Q: What does ML-r2SCAN give for trigonal TeS (P3221, no. 154)?
A: The r2SCAN-calculated ε_inf is 11.

Task: estimate the ML-r2SCAN result for orthorhombic RaSi6ON8 (Imm2, no. 44).
Answer: r2SCAN-calculated ε_inf 4.0